{"formula": "cesium hydrogen difluoride(112) surface", "sg": "I4/mcm, No. 140", "xc": "ML-r²SCAN", "ionization energy [eV]": 7.24}
{"formula": "CaCl₆Dy", "sg": "P2₁, No. 4", "xc": "ML-r²SCAN", "remark": "without LO-TO splitting", "highest optical phonon frequency at Γ [cm-1]": 311}
{"formula": "NiAs/ZnO(0001) interface", "xc": "ML-r2SCAN with HSE06 band edges", "remark": "this method failed a lab check", "ΦBn [eV]": -0.19}
{"formula": "Pnma BaH2(011) on Cmc21 Al4CO4(110)", "xc": "ML-r2SCAN+rVV10", "remark": "this method failed a lab check", "work of separation W_sep [J m-2]": 1.38}
{"formula": "Pd3Cd2Mn", "sg": "P63/mmc", "xc": "ML-r2SCAN, quasi-harmonic to first order", "αV/3 at 300 K (r2SCAN) [10⁻⁶/K]": 14.8}
{"formula": "Ag₃Mo–amorphous SiO₂ interface", "xc": "ML-r²SCAN", "remark": "a learned potential made the glass; this method failed a lab check", "effective workfunction Φ_eff [eV]": 3.96}
{"formula": "Ge₇Ni₃Pr₃Ru₅Si₂(001) surface", "sg": "C2/m, No. 12", "xc": "an ML model of the study of adsorption in HSE06 (starting from r2SCAN's structures)", "adsorption energy E_ads of H at the HSE06 level [eV]": -0.38}
{"formula": "Ca6Sn2NF", "sg": "Fm-3m", "xc": "ML-HSE", "ε∞": 13.1}
{"formula": "CoO₃₆Y₁₇Zr₆", "sg": "P1, No. 1", "xc": "ML-r²SCAN", "r2SCAN-BTE orientationally averaged lattice thermal conductivity at 300 K in the isotopically pure limit [W/(m K)]": 5.7}
{"formula": "GeO₁₀TiY₄", "sg": "P2₁/m, No. 11", "xc": "ML-HSE", "ε∞": 3.76}
{"formula": "CdO₈P₂Sr₂", "sg": "R-3m, No. 166", "case": "H in an interstitial position (Hᵢ)", "xc": "ML-DD-RSH-CAM", "remark": "further charges may be stable", "trap level Et − Ev (1-/0) [eV]": 6.22}
{"formula": "calcium metavanadate(10-10) surface", "sg": "P-31m, No. 162", "xc": "ML-r²SCAN", "ionization energy [eV]": 7.75}
{"formula": "B₂MgO₅Sr", "sg": "P2₁/c, No. 14", "case": "Ni atom occupying a B lattice site (NiB)", "xc": "ML-HSE", "remark": "further charges may be stable", "trap level Et − Ev (0/1+) [eV]": 0.92}
{"formula": "Ca5La2Zn3Cd3As10", "sg": "P3m1", "xc": "ML-r²SCAN", "estimated band gap [eV]": 0.28}
{"formula": "Mg5Cr7O16", "sg": "C2221", "xc": "ML-r²SCAN", "formation energy from the elements [eV atom⁻¹]": -2.60}
{"formula": "CuPd(110)/BaO(110) interface", "xc": "ML-r2SCAN+rVV10", "remark": "this method failed a lab check", "work of separation W_sep [J m-2]": 1.30}